Neural-network predictions

[ML-hybrid DFT (HSE06)] Tb9Li3Si7Ge14S3 (P6_3, no. 173) (remark: 4f levels left out): estimated band gap = 0.14 eV
[ML-r²SCAN, quasi-harmonic to first order] AuSnNi8Ta6 (F-43m, no. 216): α_V/3 at 300 K (r2SCAN) = 8.8 ppm/K
[ML-DFT (r2SCAN)] SnTiZr(111) surface (P4/nmm, no. 129): surface energy γ = 1.51 J/m2
[ML-r²SCAN+rVV10] SnBa2Sb5(21-31) surface (P-62m, no. 189): electron work function = 3.79 eV
[ML-r²SCAN+rVV10 with HSE06 band edges] Fdd2 Au2O3 (100)/R-3c Al2O3 (0001) heterointerface, coincidence cell 2: valence band offset E_v(film) − E_v(substrate) = 0.46 eV
[an ML model of a dielectric-dependent hybrid + spin-orbit coupling] SrZrO3/LaAlO3 heterojunction, coherently strained to (001)-oriented LaAl0.75Sc0.25O3 (remark: this method failed a lab check): valence band offset E_v(first layer) − E_v(second layer) = -0.37 eV
[ML-r²SCAN with HSE06 band edges] TiPdGe/3C-SiC (001) interface (remark: this method failed a lab check): n-type SBH = 0.33 eV
[ML-r²SCAN+rVV10] a-B–O (29 at.% B and 71 at.% O, 2.452 g/cm3) (remark: a learned potential made the glass): E-modulus = 116 GPa
[ML-hybrid DFT (HSE06)] Li3Ta2Mo2Ru4GaGe3 (Cm): heat of formation = -0.45 eV atom⁻¹
[ML-r²SCAN+rVV10] BaSiSb2(102) surface (I-42d, no. 122): VBM depth below vacuum = 3.85 eV
[ML-r²SCAN+rVV10] Ga3Sc2MgK3O10 (C2/c, no. 15): valence-band hole effective mass = 3.5 m₀
[ML-r²SCAN+U] MnMg3Br8 (R-3m, no. 166): estimated band gap = 4.10 eV